crystal & theory & remark & electron barrier [eV] \\
\hline
P63/mmc Ta3AlC2(0001) on Pnma YF3(010) & ML-r2SCAN+rVV10 with HSE06 band edges & this method failed a lab check & 3.18 \\
R-3m PdCoO2(0001) on top of R-3m Sb2Te2Se(0001) & ML-r2SCAN+rVV10 with HSE06 band edges & this method failed a lab check & -0.27 \\
Fm-3m tantalum nitride (100) on top of F-43m boron phosphide (110) & ML-r2SCAN+rVV10 with HSE06 band edges & this method failed a lab check & 1.55 \\
Fd-3m ScNi2(100) on top of I41/amd titanium dioxide (101) & ML-r2SCAN+rVV10 with HSE06 band edges & this method failed a lab check & 0.07 \\
P63/mmc zinc(0001) on top of P-31m strontium metaantimonate (11-20) & ML-r2SCAN+rVV10 with HSE06 band edges & this method failed a lab check & 1.05 \\
Fm-3m Pd(111) on P63mc BeO(10-10) & ML-r2SCAN+rVV10 with HSE06 band edges & this method failed a lab check & 5.58 \\
Cmcm Fe3Al2Si4(001) on P-4m2 Ga2AsP(100) [zincblende (110)], fit 3 & ML-r2SCAN+rVV10 with HSE06 band edges & this method failed a lab check & 1.19 \\
P63/mmc Ti2AlC(0001) on top of R-3m potassium lutetium sulfide (10-11) & ML-r2SCAN+rVV10 with HSE06 band edges & this method failed a lab check & 0.47 \\
P63/mmc zirconium(0001) on top of P-3m1 Rb2PtC2(11-20) & ML-r2SCAN+rVV10 with HSE06 band edges & this method failed a lab check & 0.39 \\
P63/mmc Tb(0001) on Pm-3m Ca3BiN(110) & ML-r2SCAN+rVV10 with HSE06 band edges & this method failed a lab check; 4f levels left out & 0.36 \\
P42/mnm CoGa3(001) on top of R-3c indium fluoride (0001) & ML-r2SCAN+rVV10 with HSE06 band edges & this method failed a lab check & 0.87 \\
P63/mmc tantalum disulfide (0001) on top of C2/m alumina(100) & ML-r2SCAN+rVV10 with HSE06 band edges & this method failed a lab check & 4.68 \\
R-3m PtCoO2(0001) on top of Cmce Ba2PdF6(100) & ML-r2SCAN+rVV10 with HSE06 band edges & this method failed a lab check & 1.60 \\
I41/amd yttrium disilicide (101) on top of R-3 MgPSe3(0001) & ML-r2SCAN+rVV10 with HSE06 band edges & this method failed a lab check & 0.89 \\
Pm-3m LaPd3(111) on I41/amd LuPO4(100) & ML-r2SCAN+rVV10 with HSE06 band edges & this method failed a lab check & 3.40 \\
I4/mmm Gd2BiO2(103) on I4/mmm Na4OI2(001) & ML-r2SCAN+rVV10 with HSE06 band edges & this method failed a lab check; 4f levels left out & 1.32 \\
P41212 Ti5Si4(001) on Fm-3m Li3Sb(110), fit 3 & ML-r2SCAN+rVV10 with HSE06 band edges & this method failed a lab check & 0.53 \\
Pm-3m ZrIr3(110) on top of P21/m hafnium trisulfide (001) & ML-r2SCAN+rVV10 with HSE06 band edges & this method failed a lab check & 0.17 \\
Im-3m tungsten(110) on top of Fdd2 Sr3P4(110) & ML-r2SCAN+rVV10 with HSE06 band edges & this method failed a lab check & 0.60 \\
P-3m1 silicon ditelluride (01-11) on top of I4/mmm Ba4Sb2O(001) & ML-r2SCAN+rVV10 with HSE06 band edges & this method failed a lab check & 1.07 \\
Cmcm BaPd(010) on top of P21/c NdCuS2(001) & ML-r2SCAN+rVV10 with HSE06 band edges & this method failed a lab check; 4f levels left out & 0.39 \\
Pnma TiB(001) on Ibam Na3AgO2(110) & ML-r2SCAN+rVV10 with HSE06 band edges & this method failed a lab check & 0.16 \\
Fm-3m cobalt(100) on top of F-43m ScNiBi(100) & ML-r2SCAN+rVV10 with HSE06 band edges & this method failed a lab check & 0.27 \\
Pm-3m scandium trialuminide (100) on top of C2/c neodymium niobate (010) & ML-r2SCAN+rVV10 with HSE06 band edges & this method failed a lab check; 4f levels left out & 0.53 \\
I4/mcm Cr5B3(001) on top of R-3m La2GeI2(0001) & ML-r2SCAN+rVV10 with HSE06 band edges & this method failed a lab check & -0.07 \\
P63/mmc hafnium(0001) on top of R3m Sb2TeSe2(0001) & ML-r2SCAN+rVV10 with HSE06 band edges & this method failed a lab check & -0.14 \\
R-3m Pt2Te3(0001) on top of Pnma YCuS2(001) & ML-r2SCAN+rVV10 with HSE06 band edges & this method failed a lab check & 1.24 \\
P63/mmc Ti2AlC(0001) on top of I-42d zinc germanium phosphide (101) & ML-r2SCAN+rVV10 with HSE06 band edges & this method failed a lab check & 1.10 \\
I4/mmm titanium hydride (101) on top of Fm-3m mercuric oxide (100) & ML-r2SCAN+rVV10 with HSE06 band edges & this method failed a lab check & -0.52 \\
Pm-3m FeNi3(110) on top of P-4m2 InGaSb2(112) [zincblende (110)] & ML-r2SCAN+rVV10 with HSE06 band edges & this method failed a lab check & 0.00 \\
Cmce cobalt digermanide (110) on top of P212121 arsenic pentoxide (100) & ML-r2SCAN+rVV10 with HSE06 band edges & this method failed a lab check & 0.13 \\
Pnma zirconium monogermanide (001) on top of Pca21 zirconia(110), coincidence cell 3 & ML-r2SCAN+rVV10 with HSE06 band edges & this method failed a lab check & 1.40 \\